Machine-learning estimates, not calculations

Q: What does ML-r2SCAN+rVV10 give for V(110) on HfC(001) (rock salt structure) (remark: this method has passed no lab check, and failed one on pairs that react)?
A: The interfacial cleavage energy is 3.84 J m-2.

Q: What does ML-r2SCAN+rVV10 give for a molybdenum (110)/AlTi4N3 (0001) junction?
A: The work of separation (WoS) is 5.78 J m-2.

Q: What does ML-r2SCAN+rVV10 give for a CuMnAs (100)/palladium (111) junction?
A: The work of separation (WoS) is 3.68 J m-2.

Task: estimate the ML-r2SCAN+rVV10 result for a tantalum disilicide (0001)/Zr5Si3 (0001) junction.
Answer: work of separation (WoS) 3.83 J m-2

Q: What does ML-r2SCAN+rVV10 give for a Ru4Si3 (010)/niobium digermanide (0001) junction?
A: The work of separation (WoS) is 3.63 J m-2.

Q: What does ML-r2SCAN+rVV10 give for Cmcm SrSn(111) on I4/mcm Hf2Ge(101)?
A: The work of separation (WoS) is 1.59 J m-2.

Q: What does ML-r2SCAN+rVV10 give for P-4m2 InGaP2(100) [zincblende (110)] on P-4m2 InGaSb2(100) [zincblende (110)]?
A: The work of separation (WoS) is 0.69 J m-2.

Q: What does ML-r2SCAN+rVV10 give for an Ag2GeS3 (110)/barium trisulfide (100) junction?
A: The work of separation (WoS) is 0.64 J m-2.

Task: estimate the ML-r2SCAN+rVV10 result for a scandium trialuminide (110)/ScPt3 (111) junction.
Answer: work of separation (WoS) 3.57 J m-2

Task: estimate the ML-r2SCAN+rVV10 result for a niobium (100)/thorium monotelluride (110) junction.
Answer: work of separation (WoS) 2.65 J m-2

Q: What does ML-r2SCAN+rVV10 give for a Pt2Ge (10-11)/RuAl2 (111) junction (remark: this method failed a lab check: work of separation)?
A: The work of separation (WoS) is 3.56 J m-2.

Task: estimate the ML-r2SCAN+rVV10 result for Pnma Co2Si(001) on R-3c Fe2O3(10-11) (remark: this method failed a lab check: work of separation).
Answer: work of separation (WoS) 2.28 J m-2